# Values estimated by a neural network for real and hypothetical materials (not first-principles results)

With ML-r²SCAN, we obtain for intermetallic Mg4Zn2In5 (P2/m, #10) a bulk modulus K of 49 GPa. Calculations on Ge12TiO8(O2)6 (Pnma) with ML-HSE yield a predicted E_gap of 2.9 eV. With an ML model of a dielectric-dependent hybrid + SOC, we obtain for a LaScO3/CaTi0.25Ge0.75O3 heterostructure on a (001) KTa0.75Sb0.25O3 substrate (remark: this method failed a lab check) a valence band offset ΔEv (positive if lower in CaTi0.25Ge0.75O3) of 0.1 eV. Calculations on AlGa on top of Al2O3 with ML-r²SCAN (remark: a learned potential made the glass) yield an unrelaxed work of separation of 1.4 J/m². Calculations on Ir(111) on LaInO3(001) (orthorhombic perovskite structure) with ML-r2SCAN+rVV10 (remark: this method failed a lab check) yield an ideal work of separation (W_sep) of 1.9 J/m². With ML-HSE, we obtain for Ag vacancy in Ag2CdGeS4 (I-4) (remark: further charges may be stable) an acceptor ionization energy (0/-1) of 0.1 eV. With ML-r2SCAN+rVV10, we obtain for non-crystalline La0.56Sn0.44O1.72 (remark: a learned potential made the glass) a formation energy per atom of -2.9 eV atom⁻¹. Calculations on cadmium gallium phosphide (Cd8GaP15) (P1, #1) with ML-r²SCAN yield a predicted E_gap of 1.1 eV. With an ML model of the study of adsorption in HSE06+D4 (starting from r2SCAN's structures), we obtain for the (001) face of intermetallic Ca2Cu2Sn3 (Cmcm, #63) a CO adsorption energy (HSE06+D4) of -0.9 eV. With ML-HSE06 + SOC, we obtain for InAs/In0.4375Al0.4375Ga0.125As0.8125Sb0.1875 on In0.375Al0.625As(001) (remark: this method failed a lab check) a conduction band offset ΔEc (positive if lower in InAs) of 0.7 eV. Calculations on the Pt(111)–La2SiO5(−101) (X1 oxyorthosilicate type) interface with ML-r2SCAN+rVV10 (remark: this method failed a lab check) yield an ideal work of separation (W_sep) of 1.1 J/m². Calculations on the Zn–Ga antisite pair in sodium zinc gallium oxide (NaZn2GaO4) (I-42m, #121) (charge: 0) with ML-r2SCAN+U yield a formation energy of a close antisite pair of 0.8 eV.